Predictions of a model fitted to DFT for known or invented materials:

Crystal	Functional	Remark	Result
LaAlO₃/NaSbO₃ heterojunction, coherently strained to (001)-oriented SrTiO₃	an ML model of a dielectric-dependent hybrid + spin-orbit coupling	this method failed a lab check	conduction-band edge of NaSbO₃ above that of LaAlO₃ -2.82 eV
Ca₀.₅Sr₀.₅HfO₃/YLu₀.₅Sc₀.₅O₃ heterojunction, coherently strained to (001)-oriented YScO₃	an ML model of a dielectric-dependent hybrid + spin-orbit coupling	this method failed a lab check	conduction-band edge of YSc₀.₅Lu₀.₅O₃ above that of Sr₀.₅Ca₀.₅HfO₃ 1.05 eV
SrGeO₃/SrTiO₃ heterojunction, coherently strained to (001)-oriented NaNbO₃	an ML model of a dielectric-dependent hybrid + spin-orbit coupling	this method failed a lab check	conduction-band edge of SrTiO₃ above that of SrGeO₃ 1.35 eV
β-Ga₁.₂₅Al₀.₇₅O₃/β-Al₁.₂₅In₀.₂₅Ga₀.₅O₃ heterojunction, coherently strained to (001)-oriented β-AlIn₀.₂₅Ga₀.₇₅O₃	an ML model of a dielectric-dependent hybrid + spin-orbit coupling	this method failed a lab check	conduction-band edge of β-Al₁.₂₅In₀.₂₅Ga₀.₅O₃ above that of β-Al₀.₇₅Ga₁.₂₅O₃ 0.01 eV
Ba₀.₅Ca₀.₅Hf₀.₂₅Sn₀.₇₅O₃/YIn₀.₇₅Al₀.₂₅O₃ heterojunction, coherently strained to (001)-oriented Ba₀.₅Ca₀.₅HfO₃	an ML model of a dielectric-dependent hybrid + spin-orbit coupling	this method failed a lab check	conduction-band edge of YAl₀.₂₅In₀.₇₅O₃ above that of Ba₀.₅Ca₀.₅Hf₀.₂₅Sn₀.₇₅O₃ 0.88 eV
β-Al₁.₂₅In₀.₅Ga₀.₂₅O₃/β-Ga₀.₇₅Al₁.₂₅O₃ heterojunction, coherently strained to (001)-oriented β-Al₀.₇₅In₀.₅Ga₀.₇₅O₃	an ML model of a dielectric-dependent hybrid + spin-orbit coupling	this method failed a lab check	conduction-band edge of β-Al₁.₂₅Ga₀.₇₅O₃ above that of β-Al₁.₂₅In₀.₅Ga₀.₂₅O₃ 0.52 eV
Sr0.5Ca0.5HfO3/Ba0.5Sr0.5HfO3 on BaSn0.5Ge0.5O3(001)	an ML model of a dielectric-dependent hybrid + spin-orbit coupling	this method failed a lab check	conduction-band edge of Ba₀.₅Sr₀.₅HfO₃ above that of Sr₀.₅Ca₀.₅HfO₃ -0.44 eV
CaZrO3/BiScO3 on LaSc0.5Lu0.5O3(001)	an ML model of a dielectric-dependent hybrid + spin-orbit coupling	this method failed a lab check	conduction-band edge of BiScO₃ above that of CaZrO₃ -1.42 eV